Estimates, from a fitted model

For each compound: ML-estimated formation enthalpy per atom [eV/atom]; ML-estimated highest phonon frequency [cm⁻¹]
AgRbSe: -0.79 151
Ru0.38Rh0.62: 0.00 242
Yb0.01Lu0.99CoO3: -2.60 690
Rb2TeF6: -2.57 543
AuLaNaF7: -2.79 614
GaClO: -1.89 770
LiMg0.4Zn0.6P: -0.76 399
NbGa0.9Cu1.1: -0.25 282